Within ML-r2SCAN+rVV10, a-ZnO–WO3–Ga2O3 (41.9 mol% ZnO, 38.3 mol% WO3, 19.8 mol% Ga2O3) (remark: a learned potential made the glass) is found to have a formation energy of -2.0 eV/atom.

Within ML-r2SCAN+rVV10, NaPb2LaS4 (space group #139) (at 300 K) is found to have an isotopically pure lattice thermal conductivity of 2.0 W/(m K).